| Compound | Symmetry | Theory | Remark | Result |
|---|---|---|---|---|
| amorphous Si0.64B0.25Y0.11OxNy (N/(N+O) = 0.2) | - | ML-r2SCAN+rVV10 | a learned potential made the glass | formation energy -2.53 eV atom⁻¹ |
| LiHCO3 | P21/c | ML-r2SCAN+rVV10 | - | formation energy per atom -1.66 eV atom⁻¹ |
| amorphous N12S10Se78 | - | ML-r2SCAN+rVV10 | a learned potential made the glass | Young's modulus E 13.3 GPa |
| amorphous Hf0.62Al0.34Zr0.04O1.83 | - | ML-r2SCAN+rVV10 | a learned potential made the glass | mass per unit volume 7.65 g/cm³ |
| film of PdCoO2(01-12) on ScPO4(110) | - | ML-r2SCAN+rVV10 with HSE06 band edges | this method failed a lab check | n-SBH 2.61 eV |
| (100) Pt7Co surface | Im-3m, No. 229 | ML-r2SCAN | - | surface formation energy 2.12 J/m2 |
| B2Mn5S8 | C2/m, No. 12 | ML-r2SCAN | - | modulus of rigidity (G) 31.6 GPa |
| Mg4Zr3IrPt5 | R-3, No. 148 | ML-PBEsol | - | electrical resistivity at 300 K 37.6 uOhm cm |